These calculated values have been blurred a little, so none is exact.

Approximate HSE06 | Ta_i diffusion in InP (net charge +4, unpaired electrons: 1) | E_m (3D) | about 1.82 eV
Here the ideal work of separation (W_sep) for Pnma Ca3AsN(100) on F-43m BP(110) is given by approximate r²SCAN+rVV10 as about 0.92 J m-2.
Modelling C on O's site next to Hf on Al's site in alpha-Al2O3 (R-3c) (remark: C_O–Hf_Al(+4) may not be converged; the host may rearrange around C_O–Hf_Al(+4)) with approximate PBE0, one finds that the (+4/+3) thermodynamic transition level above the valence band edge is 2.13 eV.
The approximate HSE06 functional places the energy of segregation from the silicon interior to the interface for substitutional As on the Si site at the GaP/Si(001) interface (impurity sheet density 1.69×10¹⁴ cm⁻²) at -0.10 eV.
This section concerns Sb_i diffusion in MgO (net charge +5) (remark: 1 of the search's elastic bands or relaxations gave no result, which could hide a lower path; In r2SCAN another form that isn't compact lies up to 0.5 eV below the one that the barrier counts from), whose E_m (3D) in approximate HSE06 is 3.67 eV.
The migration barrier E_m in the [0 0 1] direction obtained with approximate HSE06 for H_i diffusion in Si3N4 (P6_3/m, β-phase, singly positive) is about 1.46 eV.
When Ta migration by the interstitial mechanism in Si3N4 (P63/m, β-phase, charge +2, unpaired electrons: 3) is treated with approximate r2SCAN, the migration barrier E_m in the [0 0 1] direction is about 2.1 eV.
With approximate HSE06 (Ansatz, unrelaxed), the electron barrier height shift for sample 2 of the contact of amorphous Ti0.50(Si,Ge)0.50 on Si0.5Ge0.5 with Ge replaced by As at plane 4, site 3 (1 Ge and 3 Si neighbours) is -0.5 eV.
Q: What is the approximate r2SCAN energy of segregation from the silicon interior to the interface for Al in place of Ge or Si at the interface of Si0.5Ge0.5 on Si(001) (0.84×10¹⁴ per cm²) (remark: the alloy is an ordered stand-in)? A: -0.36 eV.
For a bilayer with MgI2 on top of BN (remark: this method failed a lab check: barrier for holes), the approximate r²SCAN+rVV10 with HSE06 band edges ΔE_v (BN relative to MgI2) is about 0.28 eV.
What does approximate r²SCAN with HSE06 band edges give for the hole Schottky barrier of ZrSi2 on top of Si (001), with interfacial Ca (remark: this method failed its lab check)? about 1.01 eV.
We report the approximate r2SCAN (+1/-1) thermodynamic transition level above the valence band edge for the vacancy–Ga complex (V_O–Ga_Hf) in HfZrO4 (Pc, alloy in an ordered configuration) as 3.6 eV.
Within approximate HSE06, the migration barrier E_m in the [0 1 0] direction for Cl_i diffusion in Al2O3 (C2/m, θ-phase, singly positive) comes to 0.5 eV.
The table lists the approximate PBE0 complex binding energy (Hf_Al[-1] + N_O[-1] -> (Hf_Al–N_O)[-2], positive means attraction) for the N–Hf complex (N_O–Hf_Al) in theta-Al2O3 as 0.00 eV.
At the approximate HSE06 level, the partitioning energy (bulk In0.5Ga0.5P minus bulk GaAs) for Bi substituting for As or P at the In0.5Ga0.5P/GaAs(001) interface (impurity sheet density 1.56×10¹⁴ cm⁻²) is about 0.2 eV.
